A fitted model's guesses for materials that may not exist

We ran ML-HSE06 + SOC on In0.25Al0.0625Ga0.6875As/In0.75Ga0.25As on GaAs(001) (remark: this method failed a lab check) and found that its ΔE$_{c}$ (second layer relative to the first layer) is -0.36 eV.
We ran ML-r2SCAN+rVV10 on amorphous 66.4Bi$_{2}$O$_{3}$–15.5WO$_{3}$–6Nb$_{2}$O$_{5}$–12.1HfO$_{2}$ (mol%) (remark: a learned potential made the glass) and found that its mass density is 8.13 g cm⁻³.